Calculated results with some random noise added

Compound, Symmetry, System, Functional, Remark, Result
3C-SiC, -, one B atom in place of a host C atom and the C monovacancy side by side, approximate HSE06, -, defect-pair binding energy for B_C(-1) + v_C(0) → B_C–v_C(-1) 0.66 eV
α-Al2O3, -, nearest-neighbor pair of a Zn_Al substitution and Mg replacing an Al atom, approximate HSE06, -, transition level below conduction band (+1/0) 8.1 eV
monoclinic HfO2, P21/c, substitutional N on the O site as a nearest neighbour of a single Mg atom replacing Hf, approximate HSE06, -, binding energy for all-neutral constituents 2.62 eV
wurtzite GaN, -, one Mn atom in place of a host Ga atom immediately neighbouring Al on the Ga sublattice, approximate HSE06, -, transition level above valence band (0/-1) 1.68 eV
monoclinic ZrO2, -, Ga-on-Zr substitution and Ti on the Zr sublattice on neighbouring sites, approximate HSE06, the host may rearrange around Ga_Zr–Ti_Zr(+1); the host may rearrange around Ga_Zr(+1), stabilization energy of the pair in Ga_Zr(+1) + Ti_Zr(0) → Ga_Zr–Ti_Zr(+1) 0.22 eV
2H-AlN, -, complex of Zr occupying one Al site and substitutional Hf on the Al site at nearest-neighbour separation, approximate HSE06, -, position of the 0/-1 level above the VBM 4.98 eV